Estimates, from a fitted model

For each compound: ML-estimated indentation hardness [GPa]; ML-estimated Debye temperature θ_D [K]; ML-estimated Young's modulus [gigapascals]; ML-estimated incompressibility [GPa]; ML-estimated heat of formation [eV/atom]
SiFe<sub>4</sub>: 5.5 463 211 160 -0.18
Al<sub>2</sub>Fe<sub>0.95</sub>Ba<sub>0.05</sub>S<sub>4</sub>: 3.34 353 70 51 -1.19
Al2.8Ge0.2Ni2: 13.3 558 226 140 -0.58
ZrNi2B2: 14.5 539 283 210 -0.67
Hf<sub>0.57</sub>Ta<sub>0.43</sub>C<sub>0.94</sub> (Fm-3m): 24.2 563 498 280 -1.01
Ti<sub>0.94</sub>Nb<sub>0.06</sub>C (Fm-3m): 31.1 905 463 240 -0.97
Ba<sub>3</sub>Cu<sub>2</sub>Ge<sub>2</sub>: 2.20 194 43.3 37 -0.48
Zr<sub>3</sub>N<sub>2</sub>: 12.0 466 270 190 -1.63